Rough figures, taken from calculations and perturbed at random

monoclinic zirconia, (La_Zr + La_Zr) complex by approximate HSE06 -> binding energy (positive if they attract) (La_Zr(-1) + La_Zr(-1) → La_Zr–La_Zr(-2)) 0.09 eV
ferroelectric orthorhombic hafnium oxide, (La_Hf + Ta_Hf) complex by approximate HSE06 -> transition level above valence band (0/-1) 5.08 eV